Estimated by a model fitted to DFT

Formula; Theory; Remark; W_sep [J/m²]
tetragonal TiAl(101)/monoclinic MgWO₄(010); estimated r²SCAN+rVV10; this method failed a lab check: work of separation; 1.49
hexagonal Cr₂AlC(0001)/cubic SrTl(111); estimated r²SCAN+rVV10; -; 2.39
Im-3m V(110) on Pm-3m HoMg(110); estimated r²SCAN+rVV10; -; 2.94
tetragonal PbClF(001)/cubic CoCr₂O₄(100); estimated r²SCAN+rVV10; -; 1.05
Fm-3m Au(100) on P42/mnm MgH2(100); estimated r²SCAN+rVV10; this method failed a lab check: work of separation; 1.55
Cmc21 Cs2Se3(110) on F-43m GaAs(111)B; estimated r²SCAN+rVV10; -; 0.89
cubic Pd(100)/tetragonal CuAlS₂(110); estimated r²SCAN+rVV10; this method failed a lab check: work of separation; 1.82
rhombohedral PdCoO₂(01-12)/tetragonal CdSnAs₂(101); estimated r²SCAN+rVV10; this method failed a lab check: work of separation; 0.76